| Formula | Symmetry | System | Functional | Remark | Result |
|---|---|---|---|---|---|
| hexagonal CsNiO3(11-20) | P6_3/mmc | from the bulk band edges | ML-HSE06 | - | ionisation energy 6.42 eV |
| rhombohedral Hf4Se8Sr | R-3m | - | ML-r²SCAN+rVV10 | - | plasma frequency 3.02 eV |
| interface of β-Al0.5Sc0.25Ga1.25O3 with β-AlInxGa1−xO3 (x = 0.5), strained to β-Al0.5Ga1.5O3 (001) | - | - | an ML model of a dielectric-dependent hybrid+SOC | this method failed a lab check | CBO (β-AlIn0.5Ga0.5O3 relative to β-Al0.5Sc0.25Ga1.25O3) -0.54 eV |
| Ba2LaInTe4 | P-43m | - | ML-r2SCAN | - | electronic part of the relative permittivity at the r²SCAN level 7.97 |
| orthorhombic Sb4Sc3Sn(310) | Cmmm | - | ML-r²SCAN+rVV10 | - | E_surf 0.70 J m⁻² |
| interface of SrHfO3 with BaxSr1−xZrO3 (x = 0.5), strained to Ba0.5Pb0.5TiO3 (001) | - | - | an ML model of a dielectric-dependent hybrid+SOC | this method failed a lab check | CBO (Ba0.5Sr0.5ZrO3 relative to SrHfO3) -0.82 eV |
| Au(001)/BaWO4(101) (scheelite type) interface | - | - | ML-r²SCAN+rVV10 with HSE06 band edges | - | electron barrier height 3.65 eV |
| CaSb2F12 | C2 | Sb vacancy | ML-DD-RSH-CAM | further charges may be stable | (0/1−) thermodynamic transition level above the valence band edge 5.90 eV |
| tetragonal CoIn4Mg | P4/mcc | - | ML-r2SCAN | - | bulk elastic modulus 60 GPa |
| orthorhombic CdHfIr6Pd5Si3 | Pmmm | - | ML-r2SCAN | - | G 93 GPa |
| Ru(0001)/SrO-terminated SrTiO3(001) (cubic perovskite type) interface | - | - | ML-r²SCAN+rVV10 | this method failed a lab check | ideal work of separation 0.88 J m⁻² |
| interface of β-AlInO3 with β-Al1.5In0.25Ga0.25O3, strained to β-In0.25Ga1.75O3 (010) | - | - | an ML model of a dielectric-dependent hybrid+SOC | this method failed a lab check | VBO (β-AlInO3 relative to β-Al1.5In0.25Ga0.25O3) 0.21 eV |